strontium pyrotantalate (C2/m, #12) was studied in ML-DFT (r2SCAN), where its electronic dielectric constant equals 3.1.

The (10-10) surface of Hf7Al10N2 (P-6m2) was studied in ML-DFT (r2SCAN), where its surface formation energy equals 1.6 J/m2.

Within ML-r²SCAN+rVV10, Np3FeH12C4Br16N (C2/c) is found to have a valence-band hole effective mass of 25 m0.

N on O's site in Hf3SiO8 (I-42m) was studied in an ML model of the study of a defect (r²SCAN, against HSE06's band edges) (remark: further charges may be stable), where its defect formation energy (DFE) with EF at the center of the band gap, under defect-favoring growth conditions equals 1.0 eV.

A Va_Zr× center in V-Zr compound VZr₁₀ (Fd3̄m, #227) (in the zirconium-rich limit) was studied in ML-DFT (r2SCAN), where its E_f equals 1.9 eV.

Within ML-r²SCAN+rVV10, amorphous Si71Al26Y3 oxynitride with 46% N (remark: a learned potential made the glass) is found to have an elastic modulus of 163 GPa.

Within ML-r²SCAN+rVV10 with HSE06 band edges, fcc aluminum (100)/rock-salt cadmium oxide (100) (remark: this method failed a lab check) is found to have an n-type SBH of -1.1 eV.

a (011̄)-oriented ordered LiSe₀.₅S₁.₅ surface (P1̄, #2) was studied in ML-DFT (r2SCAN), where its valence band maximum below the vacuum level equals 5.6 eV.

Within ML-r²SCAN+rVV10, R-3m RbSmS2(10-14) on Fm-3m Cu(110), fit 4 (remark: this method failed a lab check) is found to have a W_sep of 1.2 J/m2.

Cu₂CdTi₂HfS₈ (I4/mmm, #139) was studied in ML-vdW-DF-cx, where its predicted VBM–CBM gap equals 0.0 eV.

The (0001) surface plane of indium silicide InSi₂ (P6₂22, #180) was studied in ML-DFT (r2SCAN), where its vacuum work function equals 4.1 eV.

Within ML-r²SCAN+rVV10, ordered Ba₀.₅Sr₀.₂₅Ca₀.₂₅Br₂ (Pm, #6) (at T = 300 K) is found to have a lattice thermal conductivity κl in the absence of isotopic disorder of 0.5 W/m·K.

dititanium trisulfate (P1̄, #2) was studied in ML-r²SCAN+U, where its predicted VBM–CBM gap equals 1.7 eV.

the lanthanum bismuth oxide La₃BiO₆ (P6̄m2, #187) (temperature: 300) was studied in ML-DFT (r2SCAN), where its average LTC at room temperature excluding isotope scattering, from r2SCAN Boltzmann transport calculations equals 2.7 W/m·K.

Within ML-DFT (r2SCAN), glassy Si₂₁.₈Al₁₄.₆O₅₉.₈N₃.₈ (remark: a learned potential made the glass) is found to have a zero-frequency dielectric constant of 5.5.

a (001)-oriented ordered Hf₀.₅Ti₀.₅Zn surface (P4/mmm, #123) was studied in ML-RPBE, where its RPBE Ead(NH) equals -1.8 eV.

Within ML-r²SCAN+rVV10, calcium carbodiimide (I4̄2d, #122) is found to have a modulus of rigidity (G) of 14 GPa.

Within ML-r²SCAN with hybrid band edges, a-La₀.₆Ba₀.₄O₁.₃/gallium nitride (remark: a learned potential made the glass; this method failed a lab check) is found to have a conduction band offset (barrier for electrons) of 1.3 eV.

Within ML-DFT (r2SCAN), a film of Ag₃Ca on a-HfSiO₄ (remark: a learned potential made the glass; this method failed a lab check) is found to have an eWF of 3.7 eV.

Within ML-r²SCAN+rVV10 with HSE06 band edges, rhombohedral gallium oxide (011̄2) covered by orthorhombic ZrGeTe₄ (010), fit 2 is found to have a hole barrier from ZrGeTe₄ into Ga₂O₃ of 3.1 eV.

SnMn₆Ge₂S₁₂ (P312, #149) was studied in ML-r²SCAN+rVV10, where its valence-band hole effective mass equals 1.6 m0.

Within ML-DFT-PBEsol, Sc₆Y₄C₆Se (P1, #1) is found to have a modulus of rigidity (G) of 58 GPa.

titanium monoantimonide (P6₃/mmc, #194) was studied in ML-r²SCAN+rVV10, where its compression modulus equals 96 GPa.

A v_C× center in Ba₃H₁₀IrC₁₃N₅ (P2₁/m, #11) (in the carbon-rich limit) was studied in ML-r²SCAN+rVV10, where its E_f equals 1.0 eV.